Estimates for ideal, clean interfaces

Crystal & Theory & Remark & W$_{sep}$ [J/m^2] \\
\hline
film of orthorhombic Co$_{2}$Si(100) on PuBr3-type DyCl$_{3}$(021) & ML-r2SCAN+rVV10 & this method failed a lab check: work of separation & 1.03 \\
film of cubic CoSi(100) on hexagonal AuSn(10$\bar{1}$0) & ML-r2SCAN+rVV10 & - & 1.77 \\